Estimated by a model fitted to DFT

surrogate HSE06 predicts that the Al vacancy directly beside a single Al vacancy in α-Al2O3 (remark: shallow levels aren't counted) has a ε(-3/-4) referenced to the valence band edge of 2.39 eV.
estimated HSE06 gives the 0 state of Ge in interstitial configuration in wurtzite GaN a diffusion barrier of 1.16 eV.
ML-HSE06 gives a complex of a C atom occupying a Si site and P on the N site in β-Si3N4 (P63/m) a charge-conserving binding energy for C_Si(+1) + P_N(+2) → C_Si–P_N(+3) of 2.9 eV.
surrogate HSE06 gives a F interstitial beside Nb substituting for Hf in monoclinic HfO2 (P21/c) (remark: shallow levels aren't counted) a -1/-2 charge-state transition energy above the VBM of 4.68 eV.